Machine-learning estimates, not calculations

Nb₂GaC(0001) with a TiW(100) [bcc (100)] overlayer; ML-r²SCAN+rVV10; ideal work of separation: 4.3 J m⁻²
CsBr(110) with a Tm(101̄0) overlayer; ML-r²SCAN+rVV10 (remark: this method failed a lab check: work of separation); ideal work of separation: 0.5 J m⁻²
Y₂BiO₂(103) with a Ta(100) overlayer; ML-r²SCAN+rVV10; ideal work of separation: 2.4 J m⁻²
BaTe(100) with a Si₂N₂O(110) overlayer; ML-r²SCAN+rVV10; ideal work of separation: 1.7 J m⁻²
In(110) with a Hf₅Te₄(110) overlayer; ML-r²SCAN+rVV10; ideal work of separation: 1 J m⁻²
I4/mcm Mo5Ge3(101) on P-6m2 WC(11-20); ML-r²SCAN+rVV10; ideal work of separation: 5 J m⁻²
cubic ZrO₂(110) with an YH₂(110) overlayer; ML-r²SCAN+rVV10 (remark: this method failed a lab check: work of separation); ideal work of separation: 3 J m⁻²
P6/mmm LaZn5(10-10) on Fm-3m Pd(100); ML-r²SCAN+rVV10; ideal work of separation: 4.1 J m⁻²
Na₂S(111) with a HfTe₃(001) overlayer; ML-r²SCAN+rVV10 (remark: this method failed a lab check: work of separation); ideal work of separation: 0.3 J m⁻²
Fd-3m LaMg2(100) on I4/mcm RbN3(001); ML-r²SCAN+rVV10 (remark: this method failed a lab check: work of separation); ideal work of separation: 0.8 J m⁻²
Re(0001) on LaGaO3(010) (orthorhombic perovskite structure); ML-r²SCAN+rVV10 (remark: this method failed a lab check: a work of adhesion's change between two substrates); ideal work of separation: 2.5 J m⁻²
Hf(0001)/rock salt-type BaO(001) interface; ML-r²SCAN+rVV10 (remark: this method failed a lab check: a work of adhesion's change between two substrates); ideal work of separation: 1.5 J m⁻²
Nb₅Si₃(110) with a ScNi₂(110) overlayer; ML-r²SCAN+rVV10; ideal work of separation: 4.5 J m⁻²
Sr₂In₂O₅(100) with an AlWO₄(201̄) overlayer; ML-r²SCAN+rVV10; ideal work of separation: 1.5 J m⁻²
Pr₂O₂Te(103) with a RuAl(100) overlayer; ML-r²SCAN+rVV10 (remark: this method failed a lab check: work of separation); ideal work of separation: 2.6 J m⁻²
Tl(0001) on TiO2-ended SrTiO3(001) (cubic perovskite structure); ML-r²SCAN+rVV10 (remark: this method failed a lab check: a work of adhesion's change between two substrates); ideal work of separation: 0.7 J m⁻²
CsBr(110) with a MgTa₂O₆(100) overlayer; ML-r²SCAN+rVV10; ideal work of separation: 0.3 J m⁻²
Pnma CaSnO3(100) on F-43m InSb(110); ML-r²SCAN+rVV10; ideal work of separation: 0.8 J m⁻²
P4/mmm CoPt(001) on P-3m1 ZrSe2(0001); ML-r²SCAN+rVV10 (remark: this method failed a lab check: work of separation); ideal work of separation: 1.4 J m⁻²
Ba₂PbO₄(110) with a Ti₂GaN(101̄0) overlayer; ML-r²SCAN+rVV10 (remark: this method failed a lab check: work of separation); ideal work of separation: 2.3 J m⁻²
Pm-3n V3Si(100) on Fm-3m NdTe(100); ML-r²SCAN+rVV10; ideal work of separation: 2.6 J m⁻²
P213 CoSi(111) on P-31m SrSb2O6(11-20); ML-r²SCAN+rVV10 (remark: this method failed a lab check: work of separation); ideal work of separation: 2.4 J m⁻²
CaSe(100) with a MgAl₂O₄(100) overlayer; ML-r²SCAN+rVV10; ideal work of separation: 1.5 J m⁻²
P₂O₅(100) with a VB₂(101̄1) overlayer; ML-r²SCAN+rVV10 (remark: this method failed a lab check: work of separation); ideal work of separation: 0.4 J m⁻²
SrSi₆N₈(010) with a FeSi₂(010) overlayer; ML-r²SCAN+rVV10; ideal work of separation: 1.5 J m⁻²
YAg(111) with a BaAg₅(0001) overlayer; ML-r²SCAN+rVV10; ideal work of separation: 2.3 J m⁻²
CaF₂(111) with a Fe₂B(101) overlayer; ML-r²SCAN+rVV10 (remark: this method failed a lab check: work of separation); ideal work of separation: 0.7 J m⁻²
Pr(0001) with a CoPt(001) overlayer; ML-r²SCAN+rVV10; ideal work of separation: 4.1 J m⁻²
BeO(112̄0) with a Nb₃B₂(100) overlayer; ML-r²SCAN+rVV10 (remark: this method failed a lab check: work of separation); ideal work of separation: 1.6 J m⁻²
BaCu₂O₂(100) with a Na(110) overlayer; ML-r²SCAN+rVV10 (remark: this method failed a lab check: work of separation); ideal work of separation: 0.7 J m⁻²
PbS(110) with an Al(110) overlayer; ML-r²SCAN+rVV10 (remark: this method failed a lab check: work of separation); ideal work of separation: 1 J m⁻²
Pt(111)/anti-CdI2-type Nb₂C(011̄1) interface; ML-r²SCAN+rVV10 (remark: this method has passed no lab check, and failed one on pairs that react); ideal work of separation: 4.6 J m⁻²